Surrogate-model predictions for known or invented materials

Compound & Space group & Case & Functional & Remark & Result \\
\hline
hexagonal ScNi$_{2}$ & P6$_{3}$/mmc & - & ML-r²SCAN & - & formation energy -0.5 eV per atom \\
orthorhombic CaRuB$_{4}$ & Cmmm & neutral Ca vacancy ($\mathrm{V_{Ca}}$), μ_Ca at the Ca-rich limit & ML-r²SCAN & - & formation energy 3.8 eV \\
monoclinic Nb$_{2}$Fe$_{2}$BiSb & Pm & Bi vacancy ($\mathrm{V_{Bi}}$), in the growth environment that most promotes this defect & ML-r2SCAN with HSE06 band edges & further charges may be stable & formation energy with Fermi level in mid gap 4.5 eV \\
film of Re(0001) on MgTiO$_{3}$(10$\bar{1}$4) & - & - & ML-r2SCAN+rVV10 with HSE06 band edges & - & electron barrier 1.1 eV \\
orthorhombic Y$_{6}$CdTl$_{5}$ (131) surface & Cmmm & - & ML-r²SCAN & - & surface energy 0.9 J/m² \\
hexagonal Mo$_{5}$N$_{6}$ (0001) surface & P6$_{3}$/mcm & - & ML-GGA-PBEsol & - & work function 4.6 eV \\
WSe$_{2}$(0001) (P6$_{3}$/mmc) on top of LaCuO$_{2}$(01$\bar{1}$2) (R$\bar{3}$m) & - & - & ML-r2SCAN+rVV10 with HSE06 band edges & - & valence offset (film less substrate) 0.4 eV \\
TaSn2 on InAlP2(110) & - & - & ML-r²SCAN & - & interface energy 0.9 J/m² \\
tetragonal MgBeTe$_{2}$ (001) surface & P$\bar{4}$m2 & - & ML-r2SCAN+rVV10 & - & surface energy 0.6 J/m² \\
hexagonal Ag$_{3}$Sb$_{4}$Te$_{8}$ & P$\bar{6}$m2 & - & ML-r²SCAN & - & resistivity at 300 K 98 μΩ cm \\
Na(110) on Ti-ended Ti2GaC(0001) (211 MAX structure) & - & - & ML-r2SCAN+rVV10 & this method failed a lab check & work of separation 1.4 J/m² \\
cubic Ga$_{7}$AlN$_{8}$ & F$\bar{4}$3m & - & ML-r²SCAN & - & bulk modulus 199 GPa \\